Machine-learning estimates (not calculations):

With ML-r²SCAN, we obtain for orthorhombic RbDyNbVO7 (space group Cmcm) an energy spacing of the two uppermost valence bands of 0.01 eV.
Calculations on hexagonal Hf2IrAl3 (space group P6_3/mmc) with ML-r²SCAN yield an ε2 at 0.75 eV excluding the intraband (Drude) term of 37.